Predictions of a model fitted to DFT for materials that may not exist

ML-r2SCAN run on Tb2DyMg6 [P-4m2] finished: modulus of rigidity (G) = 24 GPa
ML-HSE06 with spin–orbit coupling run on GaSb–ZnₓMg₁₋ₓSe (x = 0.5625) heterointerface, pseudomorphic on InAs(001) (remark: this method failed a lab check) finished: band offset VBM(GaSb) − VBM(Zn₀.₅₆₂₅Mg₀.₄₃₇₅Se) = 1.7 eV
ML-r2SCAN run on oxygen in titanium at 800 K finished: ΔG_seg at grain boundaries = -0.1 eV
ML-r2SCAN with HSE06 band edges run on Zn₃Mo₂O₉ [#11], Cu on the Zn site (CuZn) (remark: further charges may be stable) finished: trap level Et − Ev (0/+) = 0.9 eV
ML-r2SCAN run on amorphous Zr₀.₅₈B₀.₂₉W₀.₁₃ (remark: a learned potential made the glass; the modulus is about 15% above a fully relaxed glass's) finished: modulus of elasticity = 122 GPa
an ML model of a learned potential run on amorphous silicon lanthanum oxynitride (Si₀.₅₈La₀.₄₂O₀.₈₉₅N₀.₅₉₇) finished: density = 4.6 g/cm^3
ML-r2SCAN run on Ti₃Zr on amorphous HfO₂, interfacial oxygen 4.5 nm⁻² (remark: a learned potential made the glass) finished: unrelaxed work of separation = 3.8 J/m2
ML-r2SCAN+rVV10 run on LiPtTe [F-43m] finished: ħω_p = 5.9 eV